Estimates, from a fitted model

# ML-estimated elastic constant C11 [GPa]; ML-estimated bulk modulus [GPa]
CrCuNi | 230 150
ErTaAg3N3O13 | 90 53
KCaF3 | 110 50
Ta0.6Fe0.4 | 360 240
SrAgBrF2 | 80 51
TmFe4Sb12 | 170 90
BaCa2P2 | 76 39
RuPd3 | 280 220
La10S14O | 110 76
ZrCu2Si | 220 140
K2Sc3AsO8 | 170 100
B0.05Sn0.95 | 71 51
Bi0.8Co6.32Mo0.44W0.44 (Pm-3m) | 240 180
Cu0.98Au0.02 | 170 140
YTe0.8836S0.0564 | 140 67
NaNiP3Se9 | 61 22
Mg2C | 270 100
Cd0.0377Fe0.9053O | 250 160
NdSe2 | 130 74
Re0.7Fe0.3 (P6_3/mmc, No. 194) | 490 330
Nb0.88Mo0.12 | 260 180
SrAl1.98Cd0.02 | 100 51
In2Sn2O7 | 330 200
Tb0.144Tm0.816Te | 130 60